{"formula": "YAgTeSe", "sg": "P21", "case": "evaluated at temperature T = 300 K", "xc": "ML-r2SCAN+rVV10", "lattice thermal conductivity without isotope scattering [W/(m·K)]": 1.0}
{"formula": "MgBeSiO4", "sg": "Cmcm", "case": "temperature: 300", "xc": "ML-r²SCAN", "isotopically pure average lattice thermal conductivity at 300 K (r2SCAN, BTE) [W/(m·K)]": 32}
{"formula": "LiCu3AlSbO6", "sg": "P-6c2", "xc": "ML-r²SCAN", "isotopically pure average lattice thermal conductivity at 300 K (r2SCAN, BTE) [W/(m·K)]": 15}
{"formula": "PCrF6", "sg": "R-3", "case": "evaluated at temperature T = 300 K", "xc": "ML-r2SCAN+U", "lattice thermal conductivity without isotope scattering [W/(m·K)]": 7}
{"formula": "Sc5Al6Ga9N20", "sg": "P-43m", "case": "evaluated at temperature T = 300 K", "xc": "ML-r²SCAN", "lattice thermal conductivity without isotope scattering [W/(m·K)]": 43}
{"formula": "BaMg2Al2N4", "sg": "Cm", "xc": "ML-r²SCAN", "isotopically pure average lattice thermal conductivity at 300 K (r2SCAN, BTE) [W/(m·K)]": 13}
{"formula": "KBaBiUO7", "sg": "Imma", "case": "temperature: 300", "xc": "ML-r²SCAN", "isotopically pure average lattice thermal conductivity at 300 K (r2SCAN, BTE) [W/(m·K)]": 1.7}
{"formula": "Cs2ScBiSe4O16", "sg": "P-1", "xc": "ML-r²SCAN", "isotopically pure average lattice thermal conductivity at 300 K (r2SCAN, BTE) [W/(m·K)]": 0.7}
{"formula": "AgAlCr4S8", "sg": "P-3m1", "case": "at 300 K", "xc": "ML-r²SCAN", "lattice thermal conductivity without isotope scattering [W/(m·K)]": 5}
{"formula": "LiFe3O2Cl6", "sg": "P-3m1", "case": "evaluated at temperature T = 300 K", "xc": "ML-r2SCAN+U+rVV10", "lattice thermal conductivity without isotope scattering [W/(m·K)]": 4}
{"formula": "sodium niobate (NaNbO3)", "sg": "I41", "case": "evaluated at temperature T = 300 K", "xc": "ML-r²SCAN", "lattice thermal conductivity without isotope scattering [W/(m·K)]": 2.3}
{"formula": "Gd2Ga2Al2O9", "sg": "Pbam", "case": "evaluated at temperature T = 300 K", "xc": "ML-r²SCAN", "lattice thermal conductivity without isotope scattering [W/(m·K)]": 7}
{"formula": "Rb3InSb2", "sg": "Ibam", "xc": "ML-r²SCAN", "isotopically pure average lattice thermal conductivity at 300 K (r2SCAN, BTE) [W/(m·K)]": 0.5}
{"formula": "AgGaAlP5", "sg": "I-4", "case": "temperature: 300", "xc": "ML-r²SCAN", "isotopically pure average lattice thermal conductivity at 300 K (r2SCAN, BTE) [W/(m·K)]": 7}
{"formula": "Zn2Cd4S3O3", "sg": "P-4m2", "case": "at 300 K", "xc": "ML-r2SCAN+rVV10", "lattice thermal conductivity without isotope scattering [W/(m·K)]": 5}
{"formula": "CaBSe2(SeH)", "sg": "P21/c", "case": "evaluated at temperature T = 300 K", "xc": "ML-r²SCAN", "lattice thermal conductivity without isotope scattering [W/(m·K)]": 0.9}
{"formula": "BiInNb2O8", "sg": "P-1", "case": "evaluated at temperature T = 300 K", "xc": "ML-r²SCAN", "lattice thermal conductivity without isotope scattering [W/(m·K)]": 1.9}
{"formula": "MgZnO2", "sg": "Pnma", "case": "at 300 K", "xc": "ML-r²SCAN", "lattice thermal conductivity without isotope scattering [W/(m·K)]": 9}
{"formula": "Sc2MnZnP2O2", "sg": "P1", "case": "evaluated at temperature T = 300 K", "xc": "ML-r²SCAN", "lattice thermal conductivity without isotope scattering [W/(m·K)]": 5}
{"formula": "Mg3ScN3", "sg": "R-3", "case": "temperature: 300", "xc": "ML-r²SCAN", "isotopically pure average lattice thermal conductivity at 300 K (r2SCAN, BTE) [W/(m·K)]": 9}
{"formula": "CsK6ThTi3Po3S9", "sg": "P2/c", "case": "temperature: 300", "xc": "ML-r2SCAN+rVV10", "isotopically pure average lattice thermal conductivity at 300 K (r2SCAN, BTE) [W/(m·K)]": 0.6}
{"formula": "MnAl2Te4", "sg": "P-42m", "xc": "ML-r²SCAN", "isotopically pure average lattice thermal conductivity at 300 K (r2SCAN, BTE) [W/(m·K)]": 6}
{"formula": "K6MgH8", "sg": "R-3m", "case": "evaluated at temperature T = 300 K", "xc": "ML-r²SCAN", "lattice thermal conductivity without isotope scattering [W/(m·K)]": 2.7}
{"formula": "TlOsO3", "sg": "P-31c", "xc": "ML-r²SCAN", "isotopically pure average lattice thermal conductivity at 300 K (r2SCAN, BTE) [W/(m·K)]": 2.6}
{"formula": "BaGe(SO4)2", "sg": "R3", "case": "evaluated at temperature T = 300 K", "xc": "ML-r2SCAN+U", "lattice thermal conductivity without isotope scattering [W/(m·K)]": 1.0}
{"formula": "rubidium tetrabromoaurate (RbAuBr4)", "sg": "P21/c", "case": "evaluated at temperature T = 300 K", "xc": "ML-r2SCAN+rVV10", "lattice thermal conductivity without isotope scattering [W/(m·K)]": 0.3}
{"formula": "Ca2HfMoO6", "sg": "Pmmn", "case": "evaluated at temperature T = 300 K", "xc": "ML-r2SCAN+U", "lattice thermal conductivity without isotope scattering [W/(m·K)]": 5}
{"formula": "Ca4Zr3TiO12", "sg": "P-1", "case": "evaluated at temperature T = 300 K", "xc": "ML-r²SCAN", "lattice thermal conductivity without isotope scattering [W/(m·K)]": 3.2}
{"formula": "Cu2BeSnO4", "sg": "I-42m", "case": "evaluated at temperature T = 300 K", "xc": "ML-r2SCAN+rVV10", "lattice thermal conductivity without isotope scattering [W/(m·K)]": 6}
{"formula": "Y7O7Te2Cl2F", "sg": "R3m", "xc": "ML-r²SCAN", "isotopically pure average lattice thermal conductivity at 300 K (r2SCAN, BTE) [W/(m·K)]": 4}
{"formula": "Nd2Ta2O7Br2", "sg": "C2/m", "xc": "ML-r²SCAN", "isotopically pure average lattice thermal conductivity at 300 K (r2SCAN, BTE) [W/(m·K)]": 6}
{"formula": "Sr4SnTe5", "sg": "C2/m", "case": "temperature: 300", "xc": "ML-r2SCAN+rVV10", "isotopically pure average lattice thermal conductivity at 300 K (r2SCAN, BTE) [W/(m·K)]": 2.0}